Approximate values: calculated results with some random noise added.

Next is a bilayer with PbFI on top of WSi$_2$N$_4$ (remark: this method failed a lab check: barrier for holes), where approximate r²SCAN+rVV10 with HSE06 band edges puts the VBO (WSi$_2$N$_4$ relative to PbFI) at 0.76 eV.
Note on a bilayer with LaOCl on top of WSSe (remark: this method failed a lab check: barrier for holes): VBO (WSSe relative to LaOCl) with approximate r²SCAN+rVV10 with HSE06 band edges is about 3.4 eV.
The predicted VBO (SnS relative to HfS$_3$) for a bilayer with HfS$_3$ on top of SnS (remark: this method failed a lab check: barrier for holes), using approximate r²SCAN+rVV10 with HSE06 band edges, is 0.69 eV.
The VBO (MoTe$_2$ relative to PtSTe) that approximate r²SCAN+rVV10 with HSE06 band edges assigns to a bilayer with PtSTe on top of MoTe$_2$ (remark: this method failed a lab check: barrier for holes) is -0.12 eV.
